Estimated by a model fitted to DFT

InTaO$_{4}$(110) with a Ni$_{3}$B(011) overlayer by surrogate r2SCAN+rVV10 (remark: this method failed a lab check: work of separation) => separation work 2.02 J m⁻²
cubic GeTe(100) with an AlN(10$\bar{1}$0) overlayer by surrogate r2SCAN+rVV10 => separation work 1.14 J m⁻²
Pm-3m TmTl(111) on Pm-3m Cu3Au(100) by surrogate r2SCAN+rVV10 => separation work 2.6 J m⁻²
TbAs(100) with a PtSi(100) overlayer by surrogate r2SCAN+rVV10 => separation work 1.68 J m⁻²
Fm-3m LuS(100) on Pnma MgB4(001) by surrogate r2SCAN+rVV10 (remark: this method failed a lab check: work of separation) => separation work 1.64 J m⁻²
Pd$_{2}$Si(10$\bar{1}$0) with a hexagonal Co(0001) overlayer by surrogate r2SCAN+rVV10 => separation work 3.44 J m⁻²
ZnAl$_{2}$S$_{4}$(110) with a Co$_{2}$MnSi(110) overlayer by surrogate r2SCAN+rVV10 (remark: this method failed a lab check: work of separation) => separation work 1.39 J m⁻²
Nb$_{3}$B$_{2}$(111) with an YRh$_{2}$(111) overlayer by surrogate r2SCAN+rVV10 => separation work 3.93 J m⁻²
V$_{6}$Si$_{5}$(010) with a Co$_{2}$FeAl(100) overlayer by surrogate r2SCAN+rVV10 => separation work 4.64 J m⁻²
Fm-3m Co2MnSi(110) on I-42d CuAlSe2(110) by surrogate r2SCAN+rVV10 (remark: this method failed a lab check: work of separation) => separation work 1.65 J m⁻²
CaAgAs(0001) with a PtSe$_{2}$(0001) overlayer by surrogate r2SCAN+rVV10 (remark: this method failed a lab check: work of separation) => separation work 0.7 J m⁻²
LaMg$_{3}$(110) with a LaSn$_{3}$(110) overlayer by surrogate r2SCAN+rVV10 => separation work 1.78 J m⁻²
LuIr$_{2}$(111) with a TiIr$_{3}$(111) overlayer by surrogate r2SCAN+rVV10 => separation work 4.98 J m⁻²
KHgF$_{3}$(100) with a GdSb(100) overlayer by surrogate r2SCAN+rVV10 (remark: this method failed a lab check: work of separation) => separation work 3.47 J m⁻²
PtGe(101) with a TaB(111) overlayer by surrogate r2SCAN+rVV10 => separation work 3.4 J m⁻²
Cu$_{2}$HgSiTe$_{4}$(001) with a Mo$_{3}$B$_{2}$(100) overlayer by surrogate r2SCAN+rVV10 (remark: this method failed a lab check: work of separation) => separation work 2.61 J m⁻²
PdHg(101) with a β-Co(100) overlayer by surrogate r2SCAN+rVV10 => separation work 2.94 J m⁻²
MoB$_{2}$(10$\bar{1}$1) with an Au(110) overlayer by surrogate r2SCAN+rVV10 => separation work 3 J m⁻²
Ta(110) with a ZrPtGe(001) overlayer by surrogate r2SCAN+rVV10 => separation work 4.14 J m⁻²
Ba$_{2}$PbO$_{4}$(110) with a TmAu(110) overlayer by surrogate r2SCAN+rVV10 (remark: this method failed a lab check: work of separation) => separation work 2.6 J m⁻²
SiO$_{2}$(101) [I$\bar{4}$2d] with an OsP$_{2}$(010) overlayer by surrogate r2SCAN+rVV10 => separation work 1.91 J m⁻²
Cr(110) on top of Mo$_{5}$Si$_{3}$(101) by surrogate r2SCAN+rVV10 (remark: this method has passed no lab check, and failed one on pairs that react) => ideal work of separation (W$_{sep}$) 4.08 J m⁻²
RbH(100) with a LaSeF(10$\bar{1}$0) overlayer by surrogate r2SCAN+rVV10 => separation work 0.53 J m⁻²
I4/mmm HfH2(101) on Fm-3m CaS(100) by surrogate r2SCAN+rVV10 (remark: this method failed a lab check: work of separation) => separation work 0.73 J m⁻²